Neural-network predictions

[ML-DFT-r2SCAN] CdGaSbSe (space group Pca21): r2SCAN-calculated ε_inf = 10
[ML-DFT-HSE06] Na2MgInF7 (space group Pm): ε_inf = 2.0